Surrogate-model predictions

With estimated r²SCAN+rVV10, we obtain for Cu2ZnSnS4(001) [I-4] on a LiOH(001) [P4/nmm] substrate a work of separation of 0.53 J/m^2.
Calculations on I-42m V3S(110) on C2/c LuNbO4(110) with estimated r²SCAN+rVV10 (remark: this method failed a lab check: work of separation) yield a work of separation of 1.51 J/m^2.
With estimated r²SCAN+rVV10, we obtain for TiTe2(0001) [P-3m1] on a CuMnAs(001) [P4/nmm] substrate a work of separation of 1.31 J/m^2.
Calculations on Sr(0001) [P63/mmc] on a CaZnF4(112) [I41/a] substrate with estimated r²SCAN+rVV10 (remark: this method failed a lab check: work of separation) yield a work of separation of 1.59 J/m^2.
Calculations on Ga(010)/Sc-terminated aluminium diboride-structured ScB2(0001) with estimated r²SCAN+rVV10 (remark: this method has passed no lab check, and failed one on pairs that react) yield a work of separation of 2.89 J/m^2.
Calculations on P42/mnm Ti2N(110) on Fd-3m Ge(111) with estimated r²SCAN+rVV10 (remark: this method failed a lab check: work of separation) yield a work of separation of 3.59 J/m^2.
Calculations on Al(100) [Fm-3m] on a Ni3P(110) [I-4] substrate with estimated r²SCAN+rVV10 yield a work of separation of 2.86 J/m^2.
With estimated r²SCAN+rVV10, we obtain for Pd3Te2(010) [Cmcm] on an AlP(110) [F-43m] substrate (remark: this method failed a lab check: work of separation) a work of separation of 1.12 J/m^2.
Calculations on P6/mmm LaGa2(10-11) on P4/nmm ThOS(001) with estimated r²SCAN+rVV10 (remark: this method failed a lab check: work of separation) yield a work of separation of 0.98 J/m^2.
With estimated r²SCAN+rVV10, we obtain for DyH2(111) [Fm-3m] on a Zr2Ni(101) [I4/mcm] substrate a work of separation of 2.06 J/m^2.
With estimated r²SCAN+rVV10, we obtain for TbAs(100) [Fm-3m] on a BaZnO2(01-12) [P3121] substrate (remark: this method failed a lab check: work of separation) a work of separation of 1.26 J/m^2.
With estimated r²SCAN+rVV10, we obtain for AuSn(10-10) [P63/mmc] on a MoN(10-10) [P63mc] substrate a work of separation of 1.57 J/m^2.
With estimated r²SCAN+rVV10, we obtain for CuPd(110)/thortveitite-structured Y2Si2O7(110) (remark: this method failed a lab check: a work of adhesion's change between two substrates) a work of separation of 1.08 J/m^2.
Calculations on Ca(001)/Zr-terminated aluminium diboride-structured ZrB2(0001) with estimated r²SCAN+rVV10 (remark: this method has passed no lab check, and failed one on pairs that react) yield a work of separation of 1.98 J/m^2.
With estimated r²SCAN+rVV10, we obtain for MgBr2(0001) [P-3m1] on a SrGeTeO6(0001) [P312] substrate a work of separation of 0.28 J/m^2.
Calculations on SiO2(100) [I-42d] on a RbErO2(0001) [R-3m] substrate with estimated r²SCAN+rVV10 yield a work of separation of 0.62 J/m^2.
With estimated r²SCAN+rVV10, we obtain for P31c Si3N4(10-10) on Fd-3m La2Hf2O7(110) a work of separation of 2.12 J/m^2.
Calculations on SrAs(10-10) [P-62m] on a SrBiO3(010) [P21/c] substrate with estimated r²SCAN+rVV10 yield a work of separation of 2.18 J/m^2.
Calculations on Fm-3m Th(100) on Fd-3m Lu2Sn2O7(110) with estimated r²SCAN+rVV10 (remark: this method failed a lab check: work of separation) yield a work of separation of 3.49 J/m^2.
Calculations on Cu3Au(111)/N-terminated ε-Fe2N-structured Ta2N(11−21) with estimated r²SCAN+rVV10 (remark: this method has passed no lab check, and failed one on pairs that react) yield a work of separation of 2.05 J/m^2.
With estimated r²SCAN+rVV10, we obtain for Mo(110)/rutile-structured SnO2(101) (remark: this method failed a lab check: a work of adhesion's change between two substrates) a work of separation of 3.83 J/m^2.
With estimated r²SCAN+rVV10, we obtain for Fm-3m NbN(100) on C2/m TiO(20-1) a work of separation of 1.6 J/m^2.
With estimated r²SCAN+rVV10, we obtain for I4/mmm TiGa3(112) on Fd-3m HfMo2(100) a work of separation of 4.37 J/m^2.
Calculations on Hf(0001)/MoSi-terminated A15-structured Mo3Si(001) with estimated r²SCAN+rVV10 (remark: this method has passed no lab check, and failed one on pairs that react) yield a work of separation of 4.2 J/m^2.